Estimates, from a fitted model

# ML-estimated static relative permittivity; ML-estimated band gap [eV]; ML-estimated bulk modulus [GPa]; ML-estimated total thermal conductivity [W/(m K)]
scandium aluminum nitride Sc0.5Al0.5N: 20.1 3.69 177 14.5
barium terbium tantalum oxide Ba3TbTa3O12: 29.4 4.24 121 1.23
Pd4Al6SeO12: 8.6 2.04 156 7.9
Al2AgBr5O: 5.1 4.43 12.5 0.52
scandium zinc tantalum oxide ScZn2TaO6: 23.6 4.34 176 3.51
cobalt chloride CoCl3: 5.4 2.27 23.1 1.89
lithium silver tungsten oxide LiAgWO4: 10.4 3.34 70 1.26
LiNdC4O8: 7.1 4.22 53 2.22
thulium nickel sulfide Tm2NiS4: 16.6 1.20 76 1.64
BaPrAlSF6: 11.3 4.91 66 1.52
Rb2TeSO6: 7.8 4.44 22.8 0.91
Ca2ZnGe0.2Si1.8O7: 11.3 6.25 99 2.19
SrSiS3: 9.5 4.02 38.5 1.22
NdGeNbO6: 22.3 3.92 149 2.66
copper zinc rhodium oxide Cu0.75Zn0.25Rh2O4: 11.7 1.17 180 6.3
Ba0.513Eu0.499Ti0.97V0.04O2.93 (Pm-3m): 148 2.00 161 2.64
Li3Pr(VO4)2: 11.2 3.34 73 2.38
neodymium lutetium oxide NdLuO3: 24.0 5.43 159 2.43
Mg4PrB3O10: 9.6 6.15 131 2.89
Pr(NO3)3: 6.2 4.61 32.4 1.57
LiCe2Ta3Ti2O15: 37.7 2.40 133 1.87
zinc antimonide ZnSb2: 19.6 0.62 44.8 4.01
lead europium niobium oxide Pb2EuNbO6: 63 2.83 100 1.56
Li6Ho6Si3TeO21: 12.0 5.41 125 2.00